Task: estimate the ML-r2SCAN+rVV10 with HSE06 band edges result for a F dopant on a Se site (F_Se) in TeSe in No. 1 (in the growth regime where the defect forms most readily) (remark: further charges may be stable).
Answer: formation energy in the 0 charge state with the Fermi level at the valence band maximum 1.23 eV

Task: estimate the ML-r2SCAN with HSE06 band edges result for a C dopant on a P site (C_P) in ZnP₂ in No. 96 (in the growth regime where the defect forms most readily) (remark: further charges may be stable).
Answer: formation energy in the 0 charge state with the Fermi level at the valence band maximum 2.52 eV

Task: estimate the ML-r2SCAN+rVV10 with HSE06 band edges result for a Mo dopant on a Zn site (Mo_Zn) in Zn₃Te₂S in No. 9 (in the growth regime where the defect forms most readily) (remark: further charges may be stable).
Answer: formation energy in the 0 charge state with the Fermi level at the valence band maximum 2.45 eV

Q: What does ML-r2SCAN with HSE06 band edges give for a Si dopant on a Sb site (Si_Sb) in half-Heusler RuTaSb (in the growth regime where the defect forms most readily) (remark: further charges may be stable)?
A: The formation energy in the 0 charge state with the Fermi level at the valence band maximum is 1.53 eV.

Q: What does ML-r2SCAN+rVV10 with HSE06 band edges give for H on S's site in GaS in P63/mmc (in the growth that favours it most) (remark: further charges may be stable)?
A: The formation energy in the 0 charge state with the Fermi level at the valence band maximum is 2.07 eV.

Task: estimate the ML-r2SCAN+rVV10 with HSE06 band edges result for an Al dopant on a Ge site (Al_Ge) in GeO in No. 29 (in the growth regime where the defect forms most readily) (remark: further charges may be stable).
Answer: formation energy in the 0 charge state with the Fermi level at the valence band maximum 2.80 eV

Task: estimate the ML-r2SCAN with HSE06 band edges result for a Cl dopant on a S site (Cl_S) in ordered ZnSe₀.₅S₀.₅ in No. 156 (in the growth regime where the defect forms most readily) (remark: further charges may be stable).
Answer: formation energy in the 0 charge state with the Fermi level at the valence band maximum 1.55 eV

Task: estimate the ML-r2SCAN+rVV10 with HSE06 band edges result for a F dopant on a S site (F_S) in SnPt₂S₆ in No. 12 (in the growth regime where the defect forms most readily) (remark: further charges may be stable).
Answer: formation energy in the 0 charge state with the Fermi level at the valence band maximum 1.20 eV

Q: What does ML-r2SCAN+rVV10 with HSE06 band edges give for Fe on Cd's site in Cd4TeSe3 in P-43m (in the growth that favours it most) (remark: further charges may be stable)?
A: The formation energy in the 0 charge state with the Fermi level at the valence band maximum is 0.44 eV.

Task: estimate the ML-r2SCAN+rVV10 with HSE06 band edges result for Ni on Se's site in In3MnPSe7 in P-1 (in the growth that favours it most) (remark: further charges may be stable).
Answer: formation energy in the 0 charge state with the Fermi level at the valence band maximum 1.96 eV

Q: What does ML-r2SCAN with HSE06 band edges give for a Si dopant on a N site (Si_N) in N₃GaIn₂Se₆ in No. 5 (in the growth regime where the defect forms most readily) (remark: further charges may be stable)?
A: The formation energy in the 0 charge state with the Fermi level at the valence band maximum is 3.35 eV.

Task: estimate the ML-r2SCAN with HSE06 band edges result for a Nd dopant on a Mo site (Nd_Mo) in double perovskite MoMgSr₂O₆ in No. 87 (in the growth regime where the defect forms most readily) (remark: further charges may be stable).
Answer: formation energy in the 0 charge state with the Fermi level at the valence band maximum 5.00 eV

Q: What does ML-r2SCAN with HSE06 band edges give for H in an interstitial position (Hᵢ) in SiC in No. 160 (in the growth regime where the defect forms most readily) (remark: further charges may be stable)?
A: The formation energy in the 0 charge state with the Fermi level at the valence band maximum is 3.70 eV.

Q: What does ML-r2SCAN with HSE06 band edges give for a Mg vacancy (V_Mg) in Re₂Mg₂Te₅ in No. 148 (in the growth regime where the defect forms most readily) (remark: further charges may be stable)?
A: The formation energy in the 0 charge state with the Fermi level at the valence band maximum is 0.87 eV.

Task: estimate the ML-r2SCAN with HSE06 band edges result for a Gd vacancy (V_Gd) in WGd₆O₁₂ in No. 148 (in the growth regime where the defect forms most readily) (remark: further charges may be stable).
Answer: formation energy in the 0 charge state with the Fermi level at the valence band maximum 5.45 eV

Task: estimate the ML-r2SCAN+rVV10 with HSE06 band edges result for Se on S's site in Na3Cd2PaS6 in C2/m (in the growth that favours it most) (remark: further charges may be stable).
Answer: formation energy in the 0 charge state with the Fermi level at the valence band maximum 0.19 eV

Q: What does ML-r2SCAN with HSE06 band edges give for a Te dopant on an As site (Te_As) in keutschite (Cu₂AgAsS₄) (in the growth regime where the defect forms most readily) (remark: further charges may be stable)?
A: The formation energy in the 0 charge state with the Fermi level at the valence band maximum is 1.15 eV.

Task: estimate the ML-r2SCAN+rVV10 with HSE06 band edges result for Te on the S site (Te_S) in ordered CdTe₀.₅S₀.₅ in No. 115 (in the growth regime where the defect forms most readily) (remark: further charges may be stable).
Answer: formation energy in the 0 charge state with the Fermi level at the valence band maximum -0.04 eV

Q: What does ML-r2SCAN+rVV10 with HSE06 band edges give for a Eu dopant on a Ge site (Eu_Ge) in inverse perovskite Ba₃GeO in No. 62 (in the growth regime where the defect forms most readily) (remark: further charges may be stable)?
A: The formation energy in the 0 charge state with the Fermi level at the valence band maximum is 1.33 eV.

Task: estimate the ML-r2SCAN with HSE06 band edges result for a Ca dopant on a Sn site (Ca_Sn) in Sn₂RuNiNb₂ in No. 122 (in the growth regime where the defect forms most readily) (remark: further charges may be stable).
Answer: formation energy in the 0 charge state with the Fermi level at the valence band maximum 3.24 eV

Task: estimate the ML-r2SCAN with HSE06 band edges result for Mo on V's site in LaVO4 in P21/c (in the growth that favours it most) (remark: further charges may be stable).
Answer: formation energy in the 0 charge state with the Fermi level at the valence band maximum 0.54 eV

Task: estimate the ML-r2SCAN+rVV10 with HSE06 band edges result for a Pt dopant on a Si site (Pt_Si) in Al₃LiSiSb₂ in No. 156 (in the growth regime where the defect forms most readily) (remark: further charges may be stable).
Answer: formation energy in the 0 charge state with the Fermi level at the valence band maximum 1.40 eV

Task: estimate the ML-r2SCAN with HSE06 band edges result for a Nd dopant on a K site (Nd_K) in KN₂CuS₄ in No. 36 (in the growth regime where the defect forms most readily) (remark: further charges may be stable).
Answer: formation energy in the 0 charge state with the Fermi level at the valence band maximum 2.85 eV

Task: estimate the ML-r2SCAN with HSE06 band edges result for an As dopant on a Sb site (As_Sb) in AgGeSbO₅ in No. 15 (in the growth regime where the defect forms most readily) (remark: further charges may be stable).
Answer: formation energy in the 0 charge state with the Fermi level at the valence band maximum 0.65 eV

Task: estimate the ML-r2SCAN with HSE06 band edges result for a Zn vacancy (V_Zn) in ZnTaBaAsO₇ in No. 2 (in the growth regime where the defect forms most readily) (remark: further charges may be stable).
Answer: formation energy in the 0 charge state with the Fermi level at the valence band maximum 3.74 eV

Q: What does ML-r2SCAN+rVV10 with HSE06 band edges give for a Mg dopant on a Cu site (Mg_Cu) in CuSrSb in No. 194 (in the growth regime where the defect forms most readily) (remark: further charges may be stable)?
A: The formation energy in the 0 charge state with the Fermi level at the valence band maximum is 1.39 eV.

Task: estimate the ML-r2SCAN+rVV10 with HSE06 band edges result for an O dopant on a F site (O_F) in Nb₂BaF₁₂ in No. 2 (in the growth regime where the defect forms most readily) (remark: further charges may be stable).
Answer: formation energy in the 0 charge state with the Fermi level at the valence band maximum 1.99 eV

Task: estimate the ML-r2SCAN with HSE06 band edges result for a Li dopant on a Zn site (Li_Zn) in Zn₂Sr₂O₂SeS in No. 156 (in the growth regime where the defect forms most readily) (remark: further charges may be stable).
Answer: formation energy in the 0 charge state with the Fermi level at the valence band maximum 1.31 eV

Task: estimate the ML-r2SCAN with HSE06 band edges result for Cl on O's site in Sr4CaO5 in I4/m (in the growth that favours it most) (remark: further charges may be stable).
Answer: formation energy in the 0 charge state with the Fermi level at the valence band maximum 2.33 eV

Q: What does ML-r2SCAN with HSE06 band edges give for F on O's site in LaCuO2 in R-3m (in the growth that favours it most) (remark: further charges may be stable)?
A: The formation energy in the 0 charge state with the Fermi level at the valence band maximum is 2.80 eV.

Q: What does ML-r2SCAN with HSE06 band edges give for a Sn dopant on an In site (Sn_In) in InSc₃S₆ in No. 146 (in the growth regime where the defect forms most readily) (remark: further charges may be stable)?
A: The formation energy in the 0 charge state with the Fermi level at the valence band maximum is 0.44 eV.

Q: What does ML-r2SCAN+rVV10 with HSE06 band edges give for a Sn dopant on a Ga site (Sn_Ga) in ordered Ga₀.₅Al₀.₅Sb in No. 115 (in the growth regime where the defect forms most readily) (remark: further charges may be stable)?
A: The formation energy in the 0 charge state with the Fermi level at the valence band maximum is 0.89 eV.